A fitted model's guesses for materials that may not exist.

Task: estimate the ML-DFT-r2SCAN result for ordered Ba0.2Ca0.8Ag (space group #123).
Answer: L* (CIELAB colour) 78.5

Task: estimate the ML-DFT-r2SCAN result for MgMnRh4Ga2 (space group #2).
Answer: L* (CIELAB colour) 77.2

Task: estimate the ML-DFT-r2SCAN result for Zr2FeNiBAsC2 (space group Pmmn).
Answer: L* (CIELAB colour) 75.5

Q: What does ML-DFT-r2SCAN give for Y2Pd2Pt6F (space group #38)?
A: The L* (CIELAB colour) is 80.9.

Task: estimate the ML-DFT-r2SCAN result for Cr3Pd7 (space group C2/m).
Answer: L* (CIELAB colour) 81.1

Q: What does ML-r²SCAN+rVV10 give for Gd6Bi5Te (space group #12)?
A: The L* (CIELAB colour) is 69.4.

Q: What does ML-DFT-r2SCAN give for La8RuIr2Pt (space group #10)?
A: The L* (CIELAB colour) is 73.6.

Q: What does ML-DFT-r2SCAN give for Ba6CaNi3Pt2 (space group #8)?
A: The L* (CIELAB colour) is 71.6.

Q: What does ML-DFT-r2SCAN give for Ca2Mg5Sc2Zn2 (space group Imm2)?
A: The L* (CIELAB colour) is 83.4.

Q: What does ML-DFT-r2SCAN give for Cu4Ge2PtRh (space group P-43m)?
A: The L* (CIELAB colour) is 79.0.

Q: What does ML-DFT-r2SCAN give for Y9Zr3Co4Rh8 (space group #166)?
A: The L* (CIELAB colour) is 77.9.

Task: estimate the ML-DFT-r2SCAN result for V3CoRh2 (space group #65).
Answer: L* (CIELAB colour) 83.5

Q: What does ML-DFT-r2SCAN give for CoC (space group P63/mmc)?
A: The L* (CIELAB colour) is 77.4.

Task: estimate the ML-DFT-r2SCAN result for Ta3NbPd2 (space group P4/mmm).
Answer: L* (CIELAB colour) 82.1

Task: estimate the ML-DFT-r2SCAN result for Zr2RhZn (space group #31).
Answer: L* (CIELAB colour) 78.0

Task: estimate the ML-DFT-r2SCAN result for Sr3Sc6Sn4Ge2 (space group #189).
Answer: L* (CIELAB colour) 73.9

Q: What does ML-r²SCAN+rVV10 give for HgTe5 (space group #174)?
A: The L* (CIELAB colour) is 89.7.

Task: estimate the ML-DFT-r2SCAN result for Ba7Sc2Cd4Ni (space group #12).
Answer: L* (CIELAB colour) 77.2

Q: What does ML-DFT-r2SCAN give for AlSnSb2PdAu (space group #187)?
A: The L* (CIELAB colour) is 85.3.

Task: estimate the ML-DFT-r2SCAN result for LiSnTe2 (space group R-3m).
Answer: L* (CIELAB colour) 69.3

Q: What does ML-DFT-r2SCAN give for CaPd3B (space group Pm-3m)?
A: The L* (CIELAB colour) is 78.1.

Task: estimate the ML-DFT-r2SCAN result for Mg4Zr3 (space group #139).
Answer: L* (CIELAB colour) 82.3

Q: What does ML-DFT-r2SCAN give for Mg3AuZn2 (space group #65)?
A: The L* (CIELAB colour) is 94.9.

Q: What does ML-DFT-r2SCAN give for Hf3Zr2PaTaSi2 (space group #156)?
A: The L* (CIELAB colour) is 78.4.

Task: estimate the ML-DFT-r2SCAN result for LaMoW4 (space group #216).
Answer: L* (CIELAB colour) 81.6

Task: estimate the ML-DFT-r2SCAN result for ordered Sr1.5Ca1.5Y3Al2 (space group #1).
Answer: L* (CIELAB colour) 78.0

Task: estimate the ML-DFT-r2SCAN result for Pt9AgSn2 (space group P4/mmm).
Answer: L* (CIELAB colour) 84.5

Q: What does ML-DFT-r2SCAN give for SrIr2OU (space group Cmcm)?
A: The L* (CIELAB colour) is 74.8.

Task: estimate the ML-r²SCAN+rVV10 result for BaGaBi2 (space group P4/nmm).
Answer: L* (CIELAB colour) 77.5

Task: estimate the ML-DFT-r2SCAN result for CaRu5Rh (space group #63).
Answer: L* (CIELAB colour) 85.9

Q: What does ML-DFT-r2SCAN give for La4GaPS2 (space group P2/m)?
A: The L* (CIELAB colour) is 59.6.

Task: estimate the ML-DFT-r2SCAN result for SrSn4Ge6 (space group #121).
Answer: L* (CIELAB colour) 74.8